Rough figures, taken from calculations and perturbed at random

Compound & Space group & Case & Functional & Remark & Result \\
\hline
hafnon (HfSiO$_4$) & - & (Si$_{Hf}$–V$_{Hf}$) defect complex & approximate HSE06 hybrid DFT & the host may rearrange around Si_Hf–v_Hf(+2); the host may rearrange around Si_Hf–v_Hf(+1) & (2+/+) double donor level above the valence band 0.71 eV \\
sapphire (Al$_2$O$_3$) & - & (Ga$_{Al}$–V$_{O}$) defect complex & approximate HSE06 hybrid DFT & - & (0/-) acceptor level above the valence band 6.97 eV \\
α-quartz SiO$_2$ & - & (B$_{Si}$–V$_{O}$) defect complex & approximate HSE06 hybrid DFT & - & (+/0) donor level above the valence band 4.34 eV \\
cubic BAs & F$\bar{4}$3m & (Be$_{B}$–V$_{As}$) defect complex & approximate HSE06 hybrid DFT & Be_B–v_As(-1) can rearrange into a lower defect; Be_B–v_As can rearrange into a lower defect & (0/-) acceptor level above the valence band 1.55 eV \\